Machine-learning estimates, not calculations

estimated HSE06 gives a nearest-neighbor pair of a Zn_Hf substitution and Sc replacing a Hf atom in Hf0.5Zr0.5O2 in hafnia's polar orthorhombic form, with Hf and Zr in alternate (001) planes (remark: shallow levels aren't counted) a position of the 0/-1 level above the VBM of 0.99 eV.